Predictions of a model fitted to DFT (not calculations):

With ML-DFT-r2SCAN, we obtain for a (100)-oriented monoclinic Li2MgSnSe4 surface (space group Pc, #7) an ionization energy of 6.2 eV.
Calculations on a (20-1)-oriented monoclinic Fe3ReS8 surface (space group C2, #5) with ML-DFT-r2SCAN yield an ionization energy of 5.5 eV.
Calculations on a (001)-oriented monoclinic CaSe surface (space group P21/c, #14) with ML-r2SCAN+rVV10 yield an ionization energy of 5.1 eV.
Calculations on a (100)-oriented tetragonal RbAuSe2 surface (space group P4/mbm, #127) with ML-r2SCAN+rVV10 yield an ionization energy of 5.4 eV.
Calculations on a (10-10)-oriented hexagonal Cd3In3Sb3Te7Se8 surface (space group P63, #173) with ML-DFT-r2SCAN yield an ionization energy of 5.5 eV.
Calculations on the (110) surface of K3Ca3Ga6Sb3Te9S8 (space group C2/c) with ML-r2SCAN+rVV10 yield an ionization energy of 5.0 eV.
With ML-r2SCAN+rVV10, we obtain for a (101)-oriented monoclinic PtS2 surface (space group P21/c, #14) an ionization energy of 6.0 eV.
With ML-DFT-r2SCAN, we obtain for a (100)-oriented monoclinic AgWNbO6 surface (space group P21/c, #14) an ionization energy of 6.1 eV.
Calculations on a (10-14)-oriented rhombohedral Mg3Cu6Sn2GeS12 surface (space group R-3m, #166) with ML-r2SCAN+rVV10 yield an ionization energy of 5.2 eV.
With ML-r2SCAN+rVV10, we obtain for a (001)-oriented orthorhombic CsRbGa6O4N4 surface (space group C222, #21) an ionization energy of 1.4 eV.
Calculations on a (201)-oriented monoclinic ZnScNb2N5 surface (space group P2/m, #10) with ML-DFT-r2SCAN yield an ionization energy of 5.1 eV.
With ML-DFT-r2SCAN, we obtain for a (011)-oriented monoclinic Ba15Sr11EuAs16P9 surface (space group P2/m, #10) an ionization energy of 2.6 eV.
With ML-r2SCAN+rVV10, we obtain for a (001)-oriented tetragonal Na5Te2I surface (space group I4/mcm, #140) an ionization energy of 4.6 eV.
With ML-DFT-r2SCAN, we obtain for a (10-10)-oriented trigonal InGeO3 surface (space group P-31m, #162) an ionization energy of 6.6 eV.
Calculations on the (001) surface of CdGa(HPS4)(PS4)·2H2O (space group P21) with ML-r2SCAN+rVV10 yield an ionization energy of 6.4 eV.
Calculations on a (001)-oriented monoclinic Cs2RbBAs2 surface (space group C2/c, #15) with ML-r2SCAN+rVV10 yield an ionization energy of 2.1 eV.
With ML-DFT-r2SCAN, we obtain for a (012)-oriented triclinic AgTiO3 surface (space group P-1, #2) an ionization energy of 6.6 eV.
Calculations on a (100)-oriented triclinic AlMnVO5 surface (space group P-1, #2) with ML-r2SCAN+U yield an ionization energy of 6.0 eV.
With ML-r2SCAN+rVV10, we obtain for a (112)-oriented orthorhombic BaZr3Sn4Hg6N14 surface (space group Pmn21, #31) an ionization energy of 4.7 eV.
With ML-r2SCAN+rVV10, we obtain for the (100) surface of Ba2In2Sn3H5C3F10 (space group C2) an ionization energy of 5.0 eV.
With ML-DFT-r2SCAN, we obtain for a (100)-oriented cubic Mg2Ti3Se8 surface (space group P213, #198) an ionization energy of 6.1 eV.
Calculations on a (010)-oriented orthorhombic MnZnAs4 surface (space group F222, #22) with ML-DFT-r2SCAN yield an ionization energy of 4.9 eV.
With ML-r2SCAN+rVV10, we obtain for a (10-2)-oriented monoclinic Pb2SiS4 surface (space group P21/c, #14) an ionization energy of 5.6 eV.
Calculations on the (102) surface of Ge2ON2 (space group Pnma) with ML-DFT-r2SCAN yield an ionization energy of 6.4 eV.